Estimates, from a fitted model

For each compound: ML-estimated elastic stiffness c_33 [GPa]; ML-estimated characteristic Debye temperature [K]; ML-estimated shear modulus [gigapascals]; ML-estimated bulk modulus B [GPa]
Tl3AsSe2.55S0.45 32.4, 107, 5.9, 20.2
Zn0.0273Mg0.0167Hf0.044Al0.912N 343, 829, 112, 195
HgI0.6F0.4 54, 107, 9.4, 26.8
Sr(HO)2 35.5, 337, 19.6, 31.8
K0.58Ba0.42O2 75, 247, 14.3, 37.2
hexagonal RbO6 (P6/mmm) 28.8, 198, 6.6, 12.7
I41/a AgCeF4 117, 273, 24.8, 76
hexagonal Mo0.97W0.03C (P-6m2) 869, 779, 255, 360
K3AsS3 37.6, 210, 8.6, 17.6
ScNi2Sb2C 212, 343, 58, 126
NdCd2 78, 204, 26.5, 55
Sr3Ni(WO3)4 231, 396, 68, 149
Bi0.8Cd0.2 68, 101, 9.6, 39.9
CaIF 20.7, 207, 15.1, 24.4
FeCS3 59, 299, 21.4, 40.4
TaIr2 561, 328, 152, 318
Mg0.96Mn0.04O2H2 49.3, 570, 36.7, 41.3
Ba12.3Sr0.7Dy8Zn4Pt4O37 236, 360, 61, 130
hexagonal Ca0.0003Mg0.0287Hf0.029Al0.942N (P63mc) 347, 872, 116, 197
ZnPtCl6 54, 193, 12.0, 24.2
Na2GeW3O8 202, 406, 64, 129
Rb3NaCr2O8 58, 271, 15.3, 30.7
EuB4 333, 614, 111, 142
La4Ce3Zn2Ni6 86, 175, 17.4, 54
Mg0.99Mn0.01O2H2 48.8, 576, 36.9, 40.8
Na3Sr3GaSb4 54, 209, 17.3, 30.7
Ba2NbBi3 76, 138, 16.9, 36.1
Ba2AlF7 106, 315, 27.7, 54
KSb3 32.7, 157, 9.4, 15.8
Sn5Au 100, 158, 14.6, 58
MnGa2GeS5 66, 276, 21.0, 40.5
Ba2ZrSe4 97, 216, 24.6, 52